Estimates from a network trained on simulations (not simulated directly)

Task: estimate the ML-HSE06 result for Mg2AsPO7 in Cm.
Answer: optical dielectric constant 2.74